Predictions of a model fitted to DFT for materials that may not exist

When CuPd(110) bonded to diamond-type C(111) is calculated with ML-r2SCAN+rVV10 (remark: this method failed a lab check), the reversible work per unit area to separate the interface into two free surfaces is 1.79 J m-2. We ran ML-r2SCAN+rVV10 on Pt(001) bonded to WSi2(110) (remark: this method failed a lab check) and found that its reversible work per unit area to separate the interface into two free surfaces is 5.00 J m-2. When Cd(0001) on ZrC(001) (rock salt structure) is calculated with ML-r2SCAN+rVV10 (remark: this method failed a lab check), the reversible work per unit area to separate the interface into two free surfaces is 1.36 J m-2. We ran ML-r2SCAN+rVV10 on K(110) bonded to Ti-terminated Ti2SC(0001) (remark: this method failed a lab check) and found that its reversible work per unit area to separate the interface into two free surfaces is 1.16 J m-2. When Ru(0001) bonded to B-terminated VB2(0001) is calculated with ML-r2SCAN+rVV10 (remark: this method failed a lab check), the reversible work per unit area to separate the interface into two free surfaces is 5.00 J m-2. We ran ML-r2SCAN+rVV10 on Al(111) bonded to Ca-terminated CaSnO3(010) (remark: this method failed a lab check) and found that its reversible work per unit area to separate the interface into two free surfaces is 1.10 J m-2. When K(110) bonded to PtCoO2(01−12) is calculated with ML-r2SCAN+rVV10 (remark: this method failed a lab check), the reversible work per unit area to separate the interface into two free surfaces is 1.54 J m-2. We ran ML-r2SCAN+rVV10 on Ir(001) bonded to N-terminated Ta2N(0001) (remark: this method failed a lab check) and found that its reversible work per unit area to separate the interface into two free surfaces is 3.23 J m-2.